Machine-learning estimates, not calculations

{"formula": "m-HfO2", "case": "S on the O site adjacent to Y on the Hf site (S_O–Y_Hf)", "xc": "ML-estimated HSE06", "complex binding energy for S_O^{2+} + Y_Hf^{-} → (S_O–Y_Hf)^{+} (positive = bound) [eV]": 0.74}